ML estimates.

[ML-r2SCAN meta-GGA] Ir2Si on Cd2SeTe(110): interface energy E_int = 1.2 J/m^2
[ML-r2SCAN meta-GGA] InP (001) covered by LaPt₅: interface energy E_int = 0.1 J/m^2
[ML-r2SCAN meta-GGA] InAs (001) covered by TiZn₂: interface energy E_int = 0.5 J/m^2
[ML-r2SCAN meta-GGA] Ga₂AsSb (110) covered by VRh₃: interface energy E_int = 0.3 J/m^2
[ML-r2SCAN meta-GGA] 6H-SiC (0001) covered by Ti₃SiC₂: interface energy E_int = 0.4 J/m^2
[ML-r2SCAN meta-GGA] AlGaN₂ (0001̄) covered by Be₅Au: interface energy E_int = -0.8 J/m^2
[ML-r2SCAN meta-GGA] c-BN (001) covered by Tl: interface energy E_int = 5.1 J/m^2
[ML-r2SCAN meta-GGA] CdZnTe₂ (110) covered by Zr₃Ir: interface energy E_int = 0.1 J/m^2
[ML-r2SCAN meta-GGA] NiP on diamond(111): interface energy E_int = 3.3 J/m^2
[ML-r2SCAN meta-GGA] c-BN (110) covered by VZn₃: interface energy E_int = 3.5 J/m^2
[ML-r2SCAN meta-GGA] Ga₂AsP (110) covered by Rh₂Ge: interface energy E_int = 0.5 J/m^2
[ML-r2SCAN meta-GGA] Ga₂AsSb (110) covered by V: interface energy E_int = 0.4 J/m^2
[ML-r2SCAN meta-GGA] Si (110) covered by Cu₂Sb: interface energy E_int = 0.7 J/m^2
[ML-r2SCAN meta-GGA] SiGe (001) covered by Ni₂Ge: interface energy E_int = 0.7 J/m^2
[ML-r2SCAN meta-GGA] Ta5Si3 on BeTe(001): interface energy E_int = 1.7 J/m^2
[ML-r2SCAN meta-GGA] PdGe on In2AsP(110): interface energy E_int = 0.7 J/m^2
[ML-r2SCAN meta-GGA] Si (111) covered by V₃Pd, with segregated P: interface energy E_int = -0.3 J/m^2
[ML-r2SCAN meta-GGA] ZnO (101̄0) covered by Mo₂C: interface energy E_int = 1.7 J/m^2
[ML-r2SCAN meta-GGA] Si (001) covered by Cr₃Ga, with segregated Ca: interface energy E_int = 1.1 J/m^2
[ML-r2SCAN meta-GGA] AlN (101̄0) covered by Er₃Si₅: interface energy E_int = 1.3 J/m^2
[ML-r2SCAN meta-GGA] AlSb (001) covered by Au₃Cu: interface energy E_int = 0.1 J/m^2
[ML-r2SCAN meta-GGA] SiGe (001) covered by TaB: interface energy E_int = 1.9 J/m^2
[ML-r2SCAN meta-GGA] Pd5In3 on α-Ga2O3(0001): interface energy E_int = 1.5 J/m^2
[ML-r2SCAN meta-GGA] CuAl on α-Ga2O3(0001): interface energy E_int = -3.0 J/m^2